Surrogate-model predictions

quartz-type GeO2, indium at a germanium site next to a Mn_i interstitial / ML-HSE06 (remark: shallow levels aren't counted) / CBM-referenced depth of ε(+2/+1): 5.29 eV